Neural-network predictions for possibly hypothetical materials (not calculations)

- aluminum gallium nitride Al2GaN3 (P21), (001)-oriented surface: an ML model of the study of adsorption in HSE06+D4 (starting from r2SCAN's structures) HSE06+D4 adsorption energy of sulfur -0.4 eV
- Ni4Sn3Si (P21/m), (012) surface: ML-RPBE E_ad of H using RPBE -0.4 eV
- palladium platinum telluride Pd4Pt4Te (I4/mmm), (110)-oriented surface: ML-RPBE OOH adsorption energy (RPBE) 4.0 eV
- lead yttrium oxide Pb2Y2O5 (Cmce), (110)-oriented surface: an ML model of the study of adsorption in HSE06+D4 (starting from r2SCAN's structures) HSE06+D4 adsorption energy of fluorine 0.3 eV
- CeCo2SiGe (Im-3m), (110)-oriented surface: ML-RPBE E_ad of H using RPBE -0.6 eV
- PtAu5 (C2/m), (11-2) surface: an ML model of the study of adsorption in HSE06+D4 (starting from r2SCAN's structures) HSE06+D4 adsorption energy of hydrogen -0.5 eV
- La-Cu-Ga compound La4CuGa (P21/m), (10-1)-oriented surface: ML-r²SCAN hydrogen adsorption energy calculated with the r²SCAN functional -0.9 eV
- TiGeSe (P4/nmm), (001) surface: an ML model of the study of adsorption in HSE06 (starting from r2SCAN's structures) HSE06 adsorption energy of Cl 0.1 eV
- Fe-Ir-Sn compound FeIr3Sn8 (P4/nmm), (210)-oriented surface: an ML model of the study of adsorption in HSE06 (starting from r2SCAN+rVV10's structures) ΔE_ads(CO) at the HSE06 level -1.7 eV
- AlTa3O9 (P63/m), (10-12) surface: ML-r²SCAN sulfur adsorption energy calculated with the r²SCAN functional 0.2 eV
- niobium palladium sulfide NbPd2S3 (P21/m), (10-1)-oriented surface: ML-RPBE E_ad of N using RPBE 1.4 eV
- TaNiB (P-3m1), (01-14) surface: an ML model of the study of adsorption in HSE06 (starting from r2SCAN+rVV10's structures) ΔE_ads(HCOO) at the HSE06 level -3.0 eV